ordered NbW0.5Mo0.5 [P-62c] by ML-r2SCAN => phonon-limited resistivity at 300 K 7.1 μΩ cm
InHf3B2 [P6_3/mmc] by ML-r2SCAN => phonon-limited resistivity at 300 K 21.1 μΩ cm
ReTcB4 [Pmm2] by ML-PBEsol => phonon-limited resistivity at 300 K 12.1 μΩ cm
AlMo2Ge3 [P1] by ML-r2SCAN => phonon-limited resistivity at 300 K 72 μΩ cm
Mg2Ti3WN6 [R3m] by ML-r2SCAN => phonon-limited resistivity at 300 K 72 μΩ cm
ZnIrSc [Cmcm] by ML-PBEsol => phonon-limited resistivity at 300 K 24.4 μΩ cm
Zn3PtCa [I4mm] by ML-PBEsol+SOC => phonon-limited resistivity at 300 K 15.6 μΩ cm
Pt2IrAg3Ho3 [Pmc2_1] by ML-PBEsol => phonon-limited resistivity at 300 K 24.3 μΩ cm
ScTaIr6 [P4/mmm] by ML-PBEsol => phonon-limited resistivity at 300 K 12.7 μΩ cm
Fe3Rh4Ga [P4/mmm] by ML-r2SCAN => phonon-limited resistivity at 300 K 9.9 μΩ cm
AgCu2GaSe4 [Pmn21] by ML-r2SCAN => phonon-limited resistivity at 300 K 61 μΩ cm
RhLaAs [I4_1md] by ML-PBEsol+SOC => phonon-limited resistivity at 300 K 100 μΩ cm
Co20Fe3N6 [Fm-3m] by ML-PBEsol => phonon-limited resistivity at 300 K 69 μΩ cm
Ga4Rh2NiLa [R-3m] by ML-PBEsol+SOC => phonon-limited resistivity at 300 K 27.8 μΩ cm
Ni3Ta [I4/mmm] by ML-r2SCAN => phonon-limited resistivity at 300 K 9.4 μΩ cm
V7Te12 [C2/m] by ML-r2SCAN => phonon-limited resistivity at 300 K 202 μΩ cm
Cu6Ga2P [P-62m] by ML-PBEsol => phonon-limited resistivity at 300 K 11.9 μΩ cm
Pt3Cu [P4/mmm] by ML-PBEsol => phonon-limited resistivity at 300 K 7.5 μΩ cm
Ru3Co8FeGa10 [Cm] by ML-r2SCAN => phonon-limited resistivity at 300 K 27.3 μΩ cm
ScZr2P2 [P4/mbm] by ML-PBEsol => phonon-limited resistivity at 300 K 40.5 μΩ cm
Fe8Si15Ni12Ge5 [Pm] by ML-r2SCAN => phonon-limited resistivity at 300 K 33.3 μΩ cm
Sc4C3 [R-3m] by ML-PBEsol => phonon-limited resistivity at 300 K 56 μΩ cm
SnPr32Ge7As24 [R3m] by ML-r2SCAN => phonon-limited resistivity at 300 K 71 μΩ cm
SnPm3O2 [C2/c] by ML-r2SCAN => phonon-limited resistivity at 300 K 55 μΩ cm